Output of a DFT surrogate for known or invented materials.

Co6Be6PbSn11P24 in C2 by ML-r2SCANh -> predicted energy band gap 0.5 eV